Surrogate-model predictions

Crystal & Theory & Remark & Ideal work of separation [J m-2] \\
\hline
Ir(001) on Ti2N(111) (anti-rutile structure) & ML-estimated r2SCAN+rVV10 & this method has passed no lab check, and failed one on pairs that react & 4.72 \\
P213 CoSi(110)/Pnma TiB(001) stack & ML-estimated r2SCAN+rVV10 & - & 4.44 \\
R-3m RbErO2(10-14)/P21/m HfSe3(10-1) stack & ML-estimated r2SCAN+rVV10 & - & 0.58 \\
P63/mmc Cd(10-10)/Fm-3m CoSi2(111) stack & ML-estimated r2SCAN+rVV10 & - & 1.59 \\
I4/mcm TiSb2(112)/Fm-3m PrH2(110) stack & ML-estimated r2SCAN+rVV10 & - & 1.7 \\
Cmc21 Mg2PN3(100) on C2/c Ta2O5(100) & ML-estimated r2SCAN+rVV10 & - & 2.5 \\
P6322 BaAl2O4(0001)/Pnma YFeO3(110) stack & ML-estimated r2SCAN+rVV10 & - & 2.28 \\
P4/mmm TiAl(101)/F-43m ZnS(110) stack & ML-estimated r2SCAN+rVV10 & this method failed a lab check: work of separation & 1.56 \\
Pm-3m MgAg(111) on P63/mmc BN(0001) & ML-estimated r2SCAN+rVV10 & this method failed a lab check: work of separation & 0.39 \\
AgMg(110)/N-terminated ε-TaN-structured TaN(11−21) interface & ML-estimated r2SCAN+rVV10 & this method has passed no lab check, and failed one on pairs that react & 2.01 \\
P-3m1 Sc2C(01-11) on Cmcm Nb2B3(010) & ML-estimated r2SCAN+rVV10 & - & 4.12 \\
P6/mmm ThNi2(10-10)/I-42d AgGaS2(110) stack & ML-estimated r2SCAN+rVV10 & this method failed a lab check: work of separation & 2.29 \\
Pm-3m TiIr3(100)/Pm-3m ErMg(100) stack & ML-estimated r2SCAN+rVV10 & - & 4.7 \\
P4/nmm Bi2OS2(001)/P-3m1 MgAl2C2(0001) stack & ML-estimated r2SCAN+rVV10 & - & 0.75 \\
P4/mbm Mo3B2(100)/C2/c Li3TaO4(001) stack & ML-estimated r2SCAN+rVV10 & this method failed a lab check: work of separation & 2.02 \\
I4/mcm Fe2B(001) on Fm-3m Pd(111) & ML-estimated r2SCAN+rVV10 & - & 4.53 \\
R-3c LaCuO3(01-12)/I-42d ZnGeP2(100) stack & ML-estimated r2SCAN+rVV10 & this method failed a lab check: work of separation & 3 \\
Cmcm AgCuS(110)/Fd-3m C(100) stack & ML-estimated r2SCAN+rVV10 & - & 1.33 \\
Fm-3m Ni(100)/I4/mcm Co2B(110) stack & ML-estimated r2SCAN+rVV10 & - & 4.04 \\
Fm-3m Rh(111)/I4/mcm Co2B(110) stack & ML-estimated r2SCAN+rVV10 & - & 4.84 \\
Ta(110)/SnO2(100) interface & ML-estimated r2SCAN+rVV10 & this method failed a lab check: a work of adhesion's change between two substrates & 4.62 \\
Pm-3m SrMg(100)/P63/mmc K3As(0001) stack & ML-estimated r2SCAN+rVV10 & this method failed a lab check: work of separation & 0.8 \\
R-3m Th3N4(0001)/R-3m RbTmO2(0001) stack & ML-estimated r2SCAN+rVV10 & - & 0.27 \\
P4/mmm K2PdCl4(100) on F-43m ZnSe(111)B & ML-estimated r2SCAN+rVV10 & - & 0.47 \\
Pnnm FeP2(101)/F-43m ZnSe(100) stack & ML-estimated r2SCAN+rVV10 & - & 1.08 \\
P4/mmm PdHg(110) on P-6m2 MoP(10-11) & ML-estimated r2SCAN+rVV10 & - & 2.58 \\
I4/mmm TiGa3(101) on Fm-3m YB12(111) & ML-estimated r2SCAN+rVV10 & - & 4.01 \\
P-6m2 InSe(0001) on I41/amd ScVO4(100) & ML-estimated r2SCAN+rVV10 & - & 0.28 \\
Pm-3m NbIr3(110)/Fd-3m TiW(111) [bcc (111)] stack & ML-estimated r2SCAN+rVV10 & - & 6.74 \\
Pnma Ir2Si(010) on Fm-3m YB12(100) & ML-estimated r2SCAN+rVV10 & - & 3.7 \\
Fd-3m LuIr2(111)/P-3m1 Ta2C(0001) stack & ML-estimated r2SCAN+rVV10 & - & 5.93 \\
CoAl(110)/TiAl-terminated Ti3AlC(001) interface & ML-estimated r2SCAN+rVV10 & this method has passed no lab check, and failed one on pairs that react & 3.46 \\